Rough figures, taken from calculations and perturbed at random.

The approximate DFT (r2SCAN) value of the solute-vacancy binding energy (positive if they attract) for diffusion of rhodium-site gold via rhodium vacancies in fcc elemental rhodium (Fm$\bar{3}$m, no. 225) is about 0.3 eV.
Approximate hybrid DFT (HSE06) puts the segregation energy (from the interior of Si) for the Si-on-Si$_{0.75}$Ge$_{0.25}$(001) heterojunction with As incorporated on an interfacial Ge or Si lattice site (1.66×10¹⁴ per cm²) (remark: the alloy is an ordered stand-in) at 0.0 eV.
Note that the approximate r²SCAN+rVV10 with HSE06 band edges hole barrier for single-layer WSSe (S side down) supported on VTe$_{2}$ (remark: this method failed a lab check: a barrier's change between two contacts, against spectra) is 0.81 eV.
Approximate hybrid DFT (HSE06) predicts the migration barrier (within the (0 0 1) plane) for copper diffusing interstitially in hexagonal boron nitride (P6$_{3}$/mmc, no. 194, neutral, unpaired electrons: 1) to be 0.43 eV.
In approximate hybrid DFT (HSE06), the binding energy (positive if they attract) (between neutral defects) associated with Li on Al's site next to Li on Al's site in wurtzite AlN (P63mc) (remark: the host may rearrange around Li_Al–Li_Al(0); Li_Al–Li_Al can rearrange into a lower defect) is about 0.52 eV.
For a system consisting of NdGa$_{2}$(0001) deposited on rhombohedral Al$_{2}$O$_{3}$(0001) (remark: this method failed a lab check: work of separation), the approximate r²SCAN+rVV10 work of separation is about 2.0 J/m².
Estimated segregation energy from the bulk for Ga for Si in plane 2 (site 2, with 2 Ge and 2 Si as neighbours) at a contact of amorphous Ni0.50(Si,Ge)0.50 on Si0.5Ge0.5, sample 1 (approximate r²SCAN (Ansatz, on VASP's structure)): -0.43 eV.
For a hafnium substitutional on silicon in beta-trisilicon tetranitride (remark: some electrons of Hf_Si(-2) may be the host's own), the transition level below conduction band (-1/-2) at the approximate hybrid DFT (HSE06) level of theory is about 1.2 eV.
In the approximate hybrid DFT (HSE06) description of Sn on In's site next to Zn on In's site in bixbyite In2O3 (Ia-3), the binding energy (positive if they attract) (Sn_In(+1) + Zn_In(0) → Sn_In–Zn_In(+1)) is about -0.1 eV.
If you need the hole barrier from the first layer into the second for Zn0.3125Cd0.6875S/MgS on GaAs(001), approximate HSE06 with spin–orbit coupling gives 1.1 eV.
In the approximate DFT (r2SCAN) description of the Ge-on-Al or Ge-on-Ga substitutional defect at the interface of Al$_{0.25}$Ga$_{0.75}$As on (001) GaAs (0.78×10¹⁴ per cm²), the segregation energy (from the interior of GaAs) is -0.07 eV.
As for Zn vacancy in ZnTe (F-43m), the transition level above valence band (-1/-2) with approximate hybrid DFT (HSE06) comes out at about 0.45 eV.
For a nitrogen substitutional on oxygen paired with an yttrium vacancy defect in cubic yttrium sesquioxide, approximate hybrid DFT (HSE06) gives the transition level below conduction band (+4/+2) as about 5.07 eV.
